Surrogate-model predictions

When the In–vacancy complex (In_Hf–v_Hf) in o-hafnium oxide in Pca21 is calculated with ML-estimated hybrid DFT (HSE06), the binding energy (positive if they attract) (In_Hf(0) + v_Hf(0) → In_Hf–v_Hf(0)) is 0.81 eV.

We ran ML-hybrid DFT (HSE06) on La on Y's site next to Lu on Y's site in cubic Y2O3 in Ia-3 and found that its binding energy (positive if they attract) (La_Y(0) + Lu_Y(0) → La_Y–Lu_Y(0)) is 0.05 eV.